## Mg-Rh-Sn compound Mg₅Rh₄Sn (#123)
ML-r2SCAN results
interband ε2 (5 eV): 5.45

## cesium strontium chloride (Cs₆SrCl₈) (#225)
ML-r2SCAN with spin–orbit coupling results
r2SCAN gap with the coupling: 5.51 eV